Surrogate-model predictions

[ML-r2SCAN+rVV10] hexagonal Nb4AlC3(0001) on orthorhombic ScGe2(010): work of separation = 4.37 J/m²